Estimated by a model fitted to DFT

P63/mmc Ti2AlC(0001) on R-3m TlBiTe2(01-12) was studied in ML-predicted r2SCAN+rVV10 (remark: this method failed a lab check: work of separation), where its work of separation (WoS) equals 2.7 J/m^2. Within ML-predicted r2SCAN+rVV10, Pm-3m SrMg(111) on P63/mcm Ti5Si3(10-10) is found to have a work of separation (WoS) of 2 J/m^2.